Ba₂Pt₃AuGe₄ (P-4m2) by ML-r²SCAN => free-carrier plasma energy without interband screening 4.25 eV